Crystal, Space group, System, Method, Remark, Result
Bi2 Ca3 Se6, No. 166, "(0001)-oriented surface, from the bulk band edges", ML-HSE06, -, valence band maximum below the vacuum level 6.1 eV
Si3Pd2Ga9, Immm, -, ML-r2SCAN, -, plasma frequency 5.0 eV
Ni(100)–1L HfS2 interface, -, -, ML-r2SCAN+rVV10, -, energy per unit area to separate the interface into unrelaxed slabs 1.8 J m-2
C4 F12 N2 O8 Se4 Zn1, No. 14, -, ML-r2SCAN+rVV10, without LO-TO splitting, highest Γ-point phonon frequency 1439 1/cm
amorphous Fe85Y4B11, -, -, ML-r2SCAN, a learned potential made the glass; the modulus is about 15% above a fully relaxed glass's, tensile modulus 139 GPa
Na1 O14 Os3 Rh1 Y3, No. 166, -, ML-r2SCAN+U, -, elastic shear modulus 95 GPa
Be1 Ge2 Hg1 Li4 Se8, No. 15, -, ML-r2SCAN, -, elastic shear modulus 16 GPa
GaAs0.4375P0.5625/GaAs0.8125P0.1875 on GaAs(001), -, -, ML-HSE06 + spin-orbit coupling, this method failed a lab check, barrier height for holes going from the first layer to the second layer -0.1 eV
Mg1 Se4 Sn2, No. 5, -, ML-r2SCAN+rVV10, -, valence-band hole effective mass 0.7 m₀
amorphous Ge25Sb10Te25S40, -, -, an ML model of a learned potential, -, density 4.1 g/cm3
In0.1875Al0.625Ga0.1875As0.375P0.625/In0.75Al0.25P on InP(001), -, -, ML-HSE06 + spin-orbit coupling, this method failed a lab check, barrier height for electrons going from the first layer to the second layer 0.1 eV
K2Sr7Te8, P-3m1, "K migration by the interstitial mechanism, charge: 1, path: the easiest", ML-r2SCAN on a learned potential's paths, -, activation energy for migration 0.5 eV
β-Ga2O3(001) covered by HfRu, -, -, ML-r2SCAN with HSE06 band edges, this method failed a lab check, φ_Bn -0.1 eV
Br4 N3 O3 Y1 Zr4, No. 25, -, ML-r2SCAN+rVV10, -, estimated E_gap 2.4 eV
P6_3/mmc Er(0001)/I-42d SiO2(001), -, -, ML-r2SCAN+rVV10 with HSE06 band edges, this method failed a lab check; 4f levels left out, φ_Bn 2.1 eV
Pb(001) bonded to SrF2(111), -, -, ML-r2SCAN+rVV10, this method failed a lab check, interfacial work of separation 0.3 J m-2
amorphous Si64H36 (1.881 g/cc), -, -, ML-r2SCAN, a learned potential made the glass, total dielectric constant (electronic + ionic) 10
LiCuCO3, P21/c, Zn on O's site, ML-DD-RSH-CAM, further charges may be stable, (+/0) thermodynamic transition level above the valence band edge 2.1 eV
Ca1 Ge12 Ni4, No. 204, "neutral Ge monovacancy, germanium-rich environment", ML-r2SCAN, -, E_f 1.0 eV
amorphous Al68Mo32 oxide, -, -, ML-r2SCAN+rVV10, a learned potential made the glass, tensile modulus 105 GPa
amorphous Si0.83Al0.11Ti0.06O1.034N0.607, -, -, ML-r2SCAN, a learned potential made the glass, estimated band gap including tail states 2.2 eV
O solute in Pd at 450 K, -, -, ML-r2SCAN, -, free energy of grain boundary segregation -0.6 eV
Be solute in Cu at 650 K, -, -, ML-r2SCAN, -, free energy of grain boundary segregation -0.4 eV
Pd(110)–1L MoSe2 interface, -, -, ML-r2SCAN+rVV10, -, energy per unit area to separate the interface into unrelaxed slabs 1.5 J m-2
amorphous Si0.85Mg0.08Y0.07O0.631N0.836, -, -, ML-r2SCAN+rVV10, a learned potential made the glass, density 3.0 g/cm3
Ir1 W9, No. 166, -, ML-r2SCAN, -, elastic shear modulus 155 GPa
Sc3 Ti1 Zr2, No. 164, -, ML-r2SCAN, -, E_f 0.1 eV atom⁻¹
Na2 Nb1 O6 Sb1, No. 148, at 300 kelvin, ML-r2SCAN, -, lattice contribution to thermal conductivity in the isotopically pure limit 5 W/m·K
"Si(001) covered by TaPt3, with segregated Sr", -, -, ML-r2SCAN with HSE06 band edges, this method failed a lab check, φ_Bn 0.5 eV
As1 In3 Se4 Zn1, No. 1, (100)-oriented surface, ML-RPBE, -, ΔE_O (RPBE) 1.5 eV
Al5 Fe2 Sc4, No. 10, -, ML-r2SCAN, -, E_f -0.3 eV atom⁻¹
amorphous 77Y2O3·23TeO2, -, -, ML-r2SCAN+rVV10, a learned potential made the glass, tensile modulus 101 GPa